crystal, symmetry, system, method, remark, result
CdSe (110) [F-43m]/BaWO4 (001) [I41/a] junction, -, -, ML-r²SCAN+rVV10 with HSE06 band edges, -, valence-band offset (CdSe minus BaWO4) 2.53 eV
Ga7Te10, R32, vanadium replacing gallium, "an ML model of the study of a defect (r²SCAN+rVV10, against HSE06's band edges)", further charges may be stable, defect formation energy at mid-gap under the most favorable growth conditions 0.96 eV
Nd2Pd2O7, Fd-3m, "Nd and Pd on each other's sites, charge: 0", ML-r2SCAN, -, total energy change on exchanging the positions of two nearby atoms 3.65 eV
La2Se4Zn, Fd-3m, -, ML-r2SCAN, -, estimated band gap Eg 0.50 eV
Pb3W2O9, C2, -, ML-r²SCANh, -, optical permittivity ε_opt 5.01
In8MgS7SrTe7 (102) surface, P21/c, from the bulk band edges, ML-r²SCAN+rVV10, -, IP 5.98 eV
Al0.9375Ga0.0625As0.5P0.5/Si0.875Sn0.125 on Si0.6875Ge0.3125(001), -, -, ML-HSE06 + spin-orbit coupling, this method failed a lab check, valence-band offset (Al0.9375Ga0.0625As0.5P0.5 minus Si0.875Sn0.125) -0.85 eV
Ta0.7Hf0.19Sc0.11O2.295 glass, -, -, ML-r2SCAN, a learned potential made the glass, DC dielectric constant 18.5
N2S2SeY4, C2/m, at 300 K, ML-r2SCAN, -, lattice thermal conductivity κ_pure of isotopically pure material 7.6 W m⁻¹ K⁻¹
TaRuAs, F-43m, Se on As's site, ML-DD-RSH-CAM, further charges may be stable, (0/+1) defect level above the top of the valence band 1.26 eV
H3NNaO3P, P63, copper replacing oxygen, ML-HSE06, further charges may be stable, acceptor ionization energy (-1/0) 3.85 eV
AlGeNbNi5Ta, Pnma, -, ML-r2SCAN, -, B0 210 GPa
Ho6Fe5Bi4O24, Cm, -, ML-r²SCAN+U, -, shear modulus μ 69 GPa
ordered GeSb0.5As1.5, C2/m, -, ML-r²SCAN+rVV10, -, electron effective mass m* 0.237 m_e
a-Ho0.7Dy0.3O1.5–4H-SiC interface, -, -, ML-r²SCAN with hybrid band edges, a learned potential made the glass; this method failed a lab check; 4f levels left out, conduction-band offset (Ho0.7Dy0.3O1.5 minus 4H-SiC) -0.21 eV
Cl6GeMgPb, P-31c, -, ML-r²SCAN+rVV10, -, valence-band hole effective mass 1.05 m_e
GaAs/Al0.1875Ga0.8125As on In0.8125Al0.1875P(110), -, -, ML-HSE06 + spin-orbit coupling, this method failed a lab check, conduction-band offset (Al0.1875Ga0.8125As minus GaAs) 0.14 eV
GaSb/In0.3125Al0.6875Sb on AlSb(110), -, -, ML-HSE06 + spin-orbit coupling, this method failed a lab check, valence-band offset (GaSb minus In0.3125Al0.6875Sb) 0.23 eV
C6H18F4O2P2Si, P21/c, -, ML-r²SCAN+rVV10, -, estimated band gap Eg 6.52 eV
C2Na2Pt, P-3m1, -, an ML model of an optimally tuned hybrid with spin-orbit coupling, -, estimated band gap Eg 1.20 eV
FeO6PuTl, C2/c, at 300 K, ML-r²SCAN+U, -, lattice thermal conductivity κ_pure of isotopically pure material 4.0 W m⁻¹ K⁻¹
"junction between La0.5Bi0.5Al0.75Sc0.25O3 and KxAg1−xNbO3 (x = 0.5), coherently strained to (001)-oriented KTaO3", -, -, an ML model of a dielectric-dependent hybrid + spin-orbit coupling, this method failed a lab check, valence-band offset (La0.5Bi0.5Al0.75Sc0.25O3 minus K0.5Ag0.5NbO3) -0.01 eV
GaO9P3, P-1, -, ML-r²SCAN+rVV10, -, shear modulus μ 43.0 GPa
CaO4V2 (011) surface, P-1, -, ML-RPBE, -, RPBE adsorption energy of H 0.04 eV